Machine-learning estimates, not calculations

We ran ML-r²SCAN+rVV10 on Er(0001) [P63/mmc] covered by Mo2B(101) [I4/mcm] and found that its work per unit area to separate the interface into two free surfaces is 3.78 J m-2.